Neither calculated nor measured, every value below is a machine-learned model's estimate of what the named method would find. Some random noise has been added.

The table lists the ML-predicted HSE06 neutral binding energy (referenced to the two isolated neutral defects, positive if pairing is favoured) for an interstitial O atom next to the Bi-on-N substitution in Si3N4 (P63/m) as about 4.2 eV.
We consider Cu(001) deposited over Mn impurities at 1.2e15 cm⁻² on rock salt-type VN(110) (remark: this method has passed no lab check, and failed one on pairs that react), for which the ML-predicted r2SCAN+rVV10 work of separation is 3.8 J/m2.
Based on ML-predicted HSE06, the binding energy for La substituting for Si and a single Ni atom replacing Si in adjacent positions in the Si (Fd-3m) lattice (remark: all defects neutral) is estimated at about 2.29 eV.
Next is an added Mn atom on top of the layer in the first coordination shell of S on the Se sublattice in monolayer MoSe2, where ML-predicted HSE06 puts the neutral-pair binding energy (positive when the pair is more stable than its separate neutral parts) at -0.2 eV.
For the Al interstitial held at a vacancy whose nearest neighbours include one Se in Ge (Fd-3m), the incremental binding energy (separate cluster and interstitial minus the combined complex, all neutral) at the ML-predicted HSE06 level of theory is 5.0 eV.
Going by ML-predicted HSE06, the neutral binding energy (referenced to the two isolated neutral defects, positive if pairing is favoured) for substitutional Hf on the Mo site and substitutional Sb on the Se site on neighbouring sites in monolayer MoSe2 should be 0.6 eV.
Evaluating the separation energy per unit area (after relaxation, impurity kept on the side that minimizes the energy) for a film of Pb(111) on Al-ended 211 MAX-type Ti2AlC(0001) with S at an areal density of 12.4 nm^-2 at the interface (remark: not checked against measurements) with ML-predicted r2SCAN gives 0.7 J/m².
System: Mn at an interstitial site placed at the La5Si3-on-SiGe(001) interface (remark: an idealized interface); functional: ML-predicted r2SCAN; interfacial dopant segregation energy: -2.5 eV.
The value we adopt for the ML-predicted HSE06 pair binding energy of a complex of substitutional Pd on the Al site and Si substituting for O at nearest-neighbour separation in α-Al2O3 (remark: all defects neutral) is about 3.6 eV.
For a system consisting of the Rh(111)/OsO2(101) (rutile structure) interface with an amount of N equivalent to 0.33 ML (remark: this method has passed no lab check, and failed one on pairs that react), the ML-predicted r2SCAN+rVV10 relaxed work of separation is 1.38 J/m2.
ML-predicted HSE06 | one Cd atom in place of a host Ge atom as a nearest neighbour of B at a site normally held by Si in SiGe | neutral complex binding energy | about 0.84 eV
For the defect-defect binding energy of the Hf_Ge substitutional defect as a nearest neighbour of the Ge monovacancy in SiGe, ordered as zinc blende (the real alloy is random) (remark: all defects neutral), ML-predicted HSE06 yields 2.68 eV.
Evaluating the segregation energy (minimum dopant energy over interface sites minus its energy within the semiconductor) for the Nb3Pt/Si(110) heterointerface hosting interstitial Cl (remark: an idealized interface) with ML-predicted r2SCAN gives -2.8 eV.
What does ML-predicted HSE06 give for the neutral complex binding energy of Se at a site normally held by Si and the F_Si substitutional defect in adjacent positions in the SiGe lattice? 1.5 eV.
With ML-predicted r2SCAN, the segregation energy per dopant atom for substitutional Sb on the Si site at the interface between Pt and SiGe(110) (remark: an idealized interface) is -1.6 eV.
Result for the nearest-neighbour pair of H occupying one N site and Cl at an interstitial site in cubic BN, ML-predicted HSE06 level, neutral-state binding energy: 9.6 eV.
For the 1NN complex of H on the Si sublattice with an interstitial Fe atom in SiGe, ordered as zinc blende (the real alloy is random), the pairing energy (isolated neutral defects minus neutral pair, positive if bound) expected from ML-predicted HSE06 is 2.9 eV.
What does ML-predicted r2SCAN give for the interface segregation energy (lowest-energy interface site minus semiconductor bulk site) of an interface between GdSi (FeB type) and Ge(110) containing the S_Ge substitutional defect (remark: an idealized interface)? about -5.6 eV.
